Estimates for ideal, clean interfaces

ML-predicted r2SCAN+rVV10 run on R3̄m NaHoS₂ (0001) on Pnma GeSe (100) finished: work of separation = 0.34 J/m²
ML-predicted r2SCAN+rVV10 run on Pm3̄m TmMg (110) on I4₁/amd TiO₂ (101) (remark: this method failed a lab check: work of separation) finished: work of separation = 2.67 J/m²
ML-predicted r2SCAN+rVV10 run on Pnma SrHfO3(001) on Fm-3m GeTe(110) finished: work of separation = 1.11 J/m²
ML-predicted r2SCAN+rVV10 run on P4/mbm RbAlF₄ (001) on R3̄m SnSb₂Te₄ (0001) finished: work of separation = 0.14 J/m²
ML-predicted r2SCAN+rVV10 run on P63/mmc Ta2AlC(0001) on Pm-3m BaMoO3(110) finished: work of separation = 2.82 J/m²
ML-predicted r2SCAN+rVV10 run on Pm3̄m SrTl (100) on Fm3̄m LiCl (100) (remark: this method failed a lab check: work of separation) finished: work of separation = 0.43 J/m²
ML-predicted r2SCAN+rVV10 run on Pm3̄m NiAl (110) on I4/mmm Ba₂PbO₄ (110) (remark: this method failed a lab check: work of separation) finished: work of separation = 1.97 J/m²
ML-predicted r2SCAN+rVV10 run on I4/mcm Mo2B(001) on Fm-3m CaF2(110) (remark: this method failed a lab check: work of separation) finished: work of separation = 0.77 J/m²
ML-predicted r2SCAN+rVV10 run on P63/mmc Cd(0001) on Fm-3m Pt(111) finished: work of separation = 2.71 J/m²
ML-predicted r2SCAN+rVV10 run on Fm-3m YSe(100) on Cmcm BaPdS2(010) (remark: this method failed a lab check: work of separation) finished: work of separation = 0.92 J/m²
ML-predicted r2SCAN+rVV10 run on P3̄m1 SiTe₂ (0001) on Pm3̄m PrHg (110) finished: work of separation = 1.71 J/m²
ML-predicted r2SCAN+rVV10 run on Fm3̄m Ag (111) on P3₁21 GaAsO₄ (011̄2) (remark: this method failed a lab check: work of separation) finished: work of separation = 0.86 J/m²
ML-predicted r2SCAN+rVV10 run on P4132 Ta3Al2C(100) on Fm-3m Rb2O(110) (remark: this method failed a lab check: work of separation) finished: work of separation = 1.85 J/m²
ML-predicted r2SCAN+rVV10 run on Cmcm YGe3(010) on P63mc BeO(10-10) (remark: this method failed a lab check: work of separation) finished: work of separation = 1.07 J/m²
ML-predicted r2SCAN+rVV10 run on Pm-3m Pd3Sn(110) on Fd-3m Si(100) (remark: this method failed a lab check: work of separation) finished: work of separation = 3.56 J/m²
ML-predicted r2SCAN+rVV10 run on Pb (111)/Al-terminated Ti₃AlC₂ (0001) interface (remark: this method has passed no lab check, and failed one on pairs that react) finished: work of separation = 1.32 J/m²
ML-predicted r2SCAN+rVV10 run on Cmcm ZrSi2(021) on Fm-3m CoSi2(110) finished: work of separation = 2.93 J/m²
ML-predicted r2SCAN+rVV10 run on P6/mmm La₁₀Si₈O₃ (101̄0) on P4/mmm FePt (101) finished: work of separation = 2.82 J/m²
ML-predicted r2SCAN+rVV10 run on I4₁/amd Mo₂N (001) on R3̄ CrCl₃ (0001) (remark: this method failed a lab check: work of separation) finished: work of separation = 0.59 J/m²
ML-predicted r2SCAN+rVV10 run on Pnma SrZnO₂ (001) on P3̄m1 Ba₅Ta₄O₁₅ (0001) finished: work of separation = 0.72 J/m²
ML-predicted r2SCAN+rVV10 run on Ama2 Sr2GeSe4(010) on F-43m GaSb(110) finished: work of separation = 0.53 J/m²
ML-predicted r2SCAN+rVV10 run on Cmcm NbB(010) on Fm-3m HoTe(100) finished: work of separation = 2.25 J/m²
ML-predicted r2SCAN+rVV10 run on Fm3̄m Au (111) on P4/mmm NbIr (110) finished: work of separation = 3.5 J/m²
ML-predicted r2SCAN+rVV10 run on P4/mmm CuAu (101) on P4/nmm PrOBr (001) (remark: this method failed a lab check: work of separation) finished: work of separation = 0.4 J/m²
ML-predicted r2SCAN+rVV10 run on P2₁3 PdGa (110) on P2₁/c Ba₃As₁₄ (010) (remark: this method failed a lab check: work of separation) finished: work of separation = 1.14 J/m²
ML-predicted r2SCAN+rVV10 run on CuZn (110)/ZnO (101̄0) interface (remark: this method failed a lab check: a work of adhesion's change between two substrates) finished: work of separation = 1.4 J/m²
ML-predicted r2SCAN+rVV10 run on Rh (001)/Ta₂O₅ (111) interface (remark: this method failed a lab check: a work of adhesion's change between two substrates) finished: work of separation = 1.4 J/m²
ML-predicted r2SCAN+rVV10 run on P6/mmm LaGa₂ (101̄1) on P4₂/mnm GeO₂ (110) (remark: this method failed a lab check: work of separation) finished: work of separation = 1.55 J/m²
ML-predicted r2SCAN+rVV10 run on P6̄m2 NbN (101̄2) on Pa3̄ CuS₂ (100) finished: work of separation = 4.22 J/m²
ML-predicted r2SCAN+rVV10 run on P4₂/mnm GeO₂ (110) on Pm3̄m Mg₃NF₃ (100) finished: work of separation = 1.03 J/m²
ML-predicted r2SCAN+rVV10 run on P6/mmm AlB₂ (101̄1) on Pnma Sb₂Se₃ (100) (remark: this method failed a lab check: work of separation) finished: work of separation = 0.82 J/m²
ML-predicted r2SCAN+rVV10 run on Fm-3m Au(110) on I4/mmm Na2HgO2(110) (remark: this method failed a lab check: work of separation) finished: work of separation = 0.9 J/m²